Provenance: each value below was estimated by a machine-learned model emulating the named method, and none was calculated or measured. Some random noise has been added.

The surrogate HSE06 hybrid DFT value of the E_bind (positive means attraction) for neutral pair from neutral constituents for the H_Si–Zr_Si center in Si is 2.8 eV.
Checked the surrogate HSE06 hybrid DFT Eb for neutral pair from neutral constituents (positive if bound) for the hafnium–hydrogen complex (Hf(Ge)–H(i)) in diamond-cubic Ge and got 1.6 eV.
The neutral-interstitial binding energy that surrogate HSE06 hybrid DFT assigns to Cr at an interstitial site held at the As4V cluster in Si-I is 1.11 eV.
The surrogate HSE06 hybrid DFT prediction for the binding energy E$_{b}$ for neutral pair from neutral constituents (isolated defects minus complex) of the Pt-Fe pair (PtGe–FeSi) in zinc-blende Si$_{0.5}$Ge$_{0.5}$ (No. 216, compositionally ordered alloy) is 0.57 eV.
